Note: every value here is a machine-learned estimate of the named method's result; none was calculated or measured. Some random noise has been added.

The estimated HSE06 value of the total vacancy-dopant binding energy for the GaAs2V cluster in silicon (remark: all defects neutral) is 4.91 eV.
Entry for the nearest-neighbour pair of Re at a site normally held by Si and the Au_i defect in SiGe: estimated HSE06 defect binding energy (pair and separate parts all uncharged, positive means bound) = 1.4 eV.
The value we adopt for the estimated HSE06 binding energy (cost of moving the two defects far apart, all species neutral) of a pair of adjacent defects in silicon comprising one Mn atom in an interstitial position and one Hf atom in place of a host Si atom is 1.5 eV.
Using estimated HSE06, we find that the neutral complex binding energy for one Fe atom in an interstitial position immediately neighbouring an extra Au atom between lattice sites in germanium is about 1.0 eV.
The binding energy of the added interstitial that estimated HSE06 assigns to the defect in germanium made by adding one Ta atom in an interstitial position to the Sb4V cluster (remark: all defects neutral) is 1.3 eV.
For a system consisting of germanium containing an extra W atom between lattice sites and Si on a host lattice site as nearest neighbours (remark: all defects neutral), the estimated HSE06 defect-pair binding energy is 0.7 eV.
Estimated HSE06 puts the binding energy for the 1NN complex of the Fe-on-Ge substitution with N occupying one Ge site in Ge (Fd-3m) (remark: all defects neutral) at 1.92 eV.
The entry for the Cr interstitial with Li on the Ge sublattice as its nearest neighbour in germanium records the estimated HSE06 binding energy (drop in energy from two distant neutral defects to one neutral pair) as 2.01 eV.
The table lists the estimated HSE06 pairing energy (isolated neutral defects minus neutral pair, positive if bound) for Ca on the Si sublattice adjacent to a single Cu atom replacing Si in SiGe (F-43m) as about 0.69 eV.
For the nearest-neighbour configuration of the Nb-on-Si substitution and a single Ta interstitial in Si (remark: all defects neutral), we find the estimated HSE06 binding energy to be 1.9 eV.
For a dopant-vacancy complex of composition C2Te2V in Ge (Fd-3m), we find the estimated HSE06 total neutral-cluster binding energy to be 5.3 eV.
